Estimates for ideal, clean interfaces

Within estimated r2SCAN+rVV10, C2/c Cu6Sn5(100) on Fm-3m K2SnCl6(110) (remark: this method failed a lab check: work of separation) is found to have an ideal work of separation of 0.3 J/m2.

an Im-3m Mo (111)/Fd-3m YNi2 (111) stack was studied in estimated r2SCAN+rVV10, where its ideal work of separation equals 3.6 J/m2.

a Fd-3m Bi2Ru2O7 (100)/P42/mnm RuO2 (110) stack was studied in estimated r2SCAN+rVV10, where its ideal work of separation equals 1.6 J/m2.

a Pm-3m NdCd (110)/I-4 Ni3P (110) stack was studied in estimated r2SCAN+rVV10, where its ideal work of separation equals 2.7 J/m2.

Within estimated r2SCAN+rVV10, a Fm-3m Al (110)/P63/mmc V2AlC (0001) stack is found to have an ideal work of separation of 3.9 J/m2.

Within estimated r2SCAN+rVV10, the interface between Cr (110) and TaSi2 (0001) (C40 type) (remark: this method has passed no lab check, and failed one on pairs that react) is found to have an ideal work of separation of 4.6 J/m2.

Within estimated r2SCAN+rVV10, a Fd-3m YIr2 (110)/Pnma LaGaO3 (001) stack (remark: this method failed a lab check: work of separation) is found to have an ideal work of separation of 2.5 J/m2.

a Pnma BaSi2O5 (100)/I4122 CdAs2 (100) stack was studied in estimated r2SCAN+rVV10, where its ideal work of separation equals 0.9 J/m2.

Within estimated r2SCAN+rVV10, Fm-3m ThN(100) on Fm-3m CaS(100) (remark: this method failed a lab check: work of separation) is found to have an ideal work of separation of 0.8 J/m2.

Within estimated r2SCAN+rVV10, a Fm-3m NdTe (100)/Pmc21 AlGaN2 (010) [wurtzite (10-10)] stack (remark: this method failed a lab check: work of separation) is found to have an ideal work of separation of 1.4 J/m2.

Within estimated r2SCAN+rVV10, P63/mmc NbSe2(0001) on P6/mmm TaB2(10-11) is found to have an ideal work of separation of 0.9 J/m2.

Within estimated r2SCAN+rVV10, a P63/mmc Pt2Si3 (0001)/P63/mmc Hf2S (0001) stack is found to have an ideal work of separation of 4 J/m2.

Within estimated r2SCAN+rVV10, a Pm-3m ZrIr3 (100)/Cmc21 Sr2Nb2O7 (010) stack (remark: this method failed a lab check: work of separation) is found to have an ideal work of separation of 1.6 J/m2.

the interface between CuPd (110) and CaO (001) (rock salt type) was studied in estimated r2SCAN+rVV10 (remark: this method failed a lab check: a work of adhesion's change between two substrates), where its ideal work of separation equals 1.1 J/m2.

Within estimated r2SCAN+rVV10, Pnma ZrPtGe(100) on Pm-3m LaAlO3(110) (remark: this method failed a lab check: work of separation) is found to have an ideal work of separation of 2.3 J/m2.

Within estimated r2SCAN+rVV10, a Fd-3m YIr2 (100)/P21/m ZrTe3 (001) stack is found to have an ideal work of separation of 1.8 J/m2.